Estimates, from a fitted model

Columns: ML-estimated thermal conductivity λ [W/(cm K)]; ML-estimated Young's modulus [GPa]; ML-estimated melting point [K]
I41/a LiY0.54Lu0.46F4 | 0.043 95 1127
tetraphosphorus triselenide (P$_{4}$Se$_{3}$) | 0.024 16.1 505
P2$_{1}$/m Ag$_{3}$P$_{7}$Si | 0.016 94 1123
Re$_{3}$S$_{4}$Cl | 0.023 46.8 1161
Bi$_{2}$S$_{2}$Se$_{0.97}$O$_{0.03}$ | 0.008 55 977
MgV2Hg3Br6O24 | 0.011 39.6 608
Nd$_{3}$Ta$_{4}$HO$_{15}$ | 0.015 173 1889
Fm-3m Zr$_{0.5}$Y$_{0.5}$O$_{1.926}$ | 0.024 232 2584